1. layered perovskite BaLa$_2$In$_2$O$_7$, La-site Mg, growth conditions giving the lowest defect formation energy: ML-r2SCAN with HSE06 band edges (remark: further charges may be stable) formation energy ΔE$_f$ with the Fermi level at the center of the bandgap 0.94 eV
2. BeGaAlO$_4$ (Pnma, orthorhombic), H at an interstitial site: an ML model of the study of a defect (r2SCAN, against HSE06's band edges) (remark: further charges may be stable) defect formation energy (DFE) with E$_F$ at the center of the band gap, under defect-favoring growth conditions 1.59 eV
3. Ba$_2$GaNbO$_6$ (Fm-3m, cubic), H at an interstitial site: an ML model of the study of a defect (r2SCAN, against HSE06's band edges) (remark: further charges may be stable) defect formation energy (DFE) with E$_F$ at the center of the band gap, under defect-favoring growth conditions 1.15 eV
4. ScInSe2 (R-3m), N on Se's site: an ML model of the study of a defect (r2SCAN+rVV10, against HSE06's band edges) (remark: further charges may be stable) defect formation energy (DFE) with E$_F$ at the center of the band gap, under defect-favoring growth conditions 0.72 eV
5. Mg$_2$BeZnSe$_4$ (I-42m, tetragonal), missing Mg atom, growth conditions giving the lowest defect formation energy: ML-r2SCAN with HSE06 band edges (remark: further charges may be stable) formation energy ΔE$_f$ with the Fermi level at the center of the bandgap 1.13 eV
6. YOCl (yttrium oxychloride) (P4/nmm, tetragonal), native Cl interstitial, growth conditions giving the lowest defect formation energy: ML-r2SCAN with HSE06 band edges (remark: further charges may be stable) formation energy ΔE$_f$ with the Fermi level at the center of the bandgap 3.38 eV
7. BaSi2O2N2 (Pbcn), F on N's site, in the growth that favours it most: ML-r2SCAN with HSE06 band edges (remark: further charges may be stable) formation energy ΔE$_f$ with the Fermi level at the center of the bandgap 1.50 eV
8. MgZn$_2$CdTe$_4$ (I-42m, tetragonal), missing Te atom, growth conditions giving the lowest defect formation energy: ML-r2SCAN+rVV10 with HSE06 band edges (remark: further charges may be stable) formation energy ΔE$_f$ with the Fermi level at the center of the bandgap 2.16 eV
9. Ge2ON2 (P1), Ge vacancy, in the growth that favours it most: ML-r2SCAN with HSE06 band edges (remark: further charges may be stable) formation energy ΔE$_f$ with the Fermi level at the center of the bandgap 7.35 eV
10. Mg$_2$SnSiAs$_4$ (I-4, tetragonal), Si-site Se, growth conditions giving the lowest defect formation energy: ML-r2SCAN+rVV10 with HSE06 band edges (remark: further charges may be stable) formation energy ΔE$_f$ with the Fermi level at the center of the bandgap 2.15 eV
11. ScPO4 (I41/amd), O vacancy, in the growth that favours it most: ML-r2SCAN with HSE06 band edges (remark: further charges may be stable) formation energy ΔE$_f$ with the Fermi level at the center of the bandgap 1.40 eV
12. Al$_3$Si$_3$As$_4$Se$_5$S (P1, triclinic), Si-site Sb, growth conditions giving the lowest defect formation energy: ML-r2SCAN with HSE06 band edges (remark: further charges may be stable) formation energy ΔE$_f$ with the Fermi level at the center of the bandgap 1.10 eV
13. ordered GeSe$_{0.75}$S$_{0.25}$ (Pmn2$_1$, orthorhombic), S-site C: an ML model of the study of a defect (r2SCAN, against HSE06's band edges) (remark: further charges may be stable) defect formation energy (DFE) with E$_F$ at the center of the band gap, under defect-favoring growth conditions 2.34 eV
14. YMoN3 (C2/c), N vacancy, in the growth that favours it most: ML-r2SCAN with HSE06 band edges (remark: further charges may be stable) formation energy ΔE$_f$ with the Fermi level at the center of the bandgap 0.96 eV
15. Na$_6$MgCu$_2$Ge$_4$S$_{13}$ (P6$_3$, hexagonal), Cu-site Fe: an ML model of the study of a defect (r2SCAN, against HSE06's band edges) (remark: further charges may be stable) defect formation energy (DFE) with E$_F$ at the center of the band gap, under defect-favoring growth conditions 0.79 eV
16. Gd$_3$Ga$_5$O$_{12}$ garnet, Ga-site Ba: an ML model of the study of a defect (r2SCAN, against HSE06's band edges) (remark: further charges may be stable) defect formation energy (DFE) with E$_F$ at the center of the band gap, under defect-favoring growth conditions 3.71 eV